Formula	Symmetry	Case	Method	Remark	Result
Ti$_4$ZnGa$_{11}$	P4mm	-	ML-DFT (r2SCAN)	-	predicted band gap 0.00 eV
ZnSiAs$_2$(101) with a Zr(10$\bar{1}$0) overlayer	-	-	ML-r2SCAN+rVV10 with HSE06 band edges	this method failed a lab check	electron barrier 0.95 eV
AlHf4N3	P63/mmc	-	ML-DFT (r2SCAN)	-	resistivity at 300 K 44.8 μΩ cm
K$_3$NbPo$_3$Se	R3m	-	ML-r2SCAN+rVV10	-	mean electron mass 1.05 electron masses
crystalline TiCuN2 on amorphous HfSiO4 with 2 O/nm² between them	-	-	ML-DFT (r2SCAN)	a learned potential made the glass; this method failed a lab check	effective work function 4.70 eV
Sr2Ir4CuSb3	P-4m2	neutral Ir vacancy, Ir-rich	ML-DFT (r2SCAN)	-	defect formation energy 0.06 eV
Cu with Rh in solid solution (550 K)	-	-	ML-DFT (r2SCAN)	-	free energy of segregation to grain boundaries -0.13 eV
Tl(0001) in contact with Ti$_2$N(110)	-	-	ML-r2SCAN+rVV10	this method failed a lab check	work of separation 2.06 J/m²